Rough figures, taken from calculations and perturbed at random.

Based on approximate DFT (r2SCAN), the migration barrier (in all three dimensions) for Siᵢ migration in CdTe (q = 0) is estimated at about 0.54 eV.
Q: What is the approximate DFT (r2SCAN) migration barrier (within the (0 0 1) plane) for Coᵢ migration in La₂O₃ (#164, hexagonal, q = +1, unpaired electrons: 2)? A: about 1.07 eV.
Note that the approximate DFT (r2SCAN) segregation energy (from the interior of Al0.5Ga0.5As) for Sb in place of As at the interface of Al0.5Ga0.5As on GaAs(001) (0.78×10¹⁴ per cm²) is -0.12 eV.
At the approximate DFT (r2SCAN) level, the migration barrier (in all three dimensions) for Fᵢ migration in BeO (#186, wurtzite, q = +1) (remark: At the highest saddle the closed shell isn't the lowest electronic state) is about 1.91 eV.
Applied to an interfacial B_Ge or B_Si defect in the Si₀.₅Ge₀.₅/Si(110) heterostructure (incorporated dose: 1.19x10^14 at/cm2) (remark: the alloy is an ordered stand-in), approximate DFT (r2SCAN) gives the segregation energy (from the interior of Si) as about -0.2 eV.
